# Values estimated by a neural network for possibly hypothetical materials

Formula, Symmetry, Case, Method, Remark, Result
KAg2CuO2, I4mm, -, ML-DFT-r2SCAN, -, electron effective mass 0.83 m_e
(100)-oriented Ca12Bi3SbAs2P2 surface, P21/c, from the bulk band edges, ML-DFT-HSE06, -, ionization potential 3.45 eV
NaPdPaTe3, Cmcm, temperature: 300, ML-r2SCAN+rVV10, -, mean lattice thermal conductivity with one isotope of each element at 300 K by the Boltzmann equation in r2SCAN 0.86 W/(m K)
AlP0.5625As0.4375–AlP heterointerface grown on GaP(001), -, -, ML-HSE06 + spin-orbit coupling, this method failed a lab check, hole barrier from the first layer into the second 0.38 eV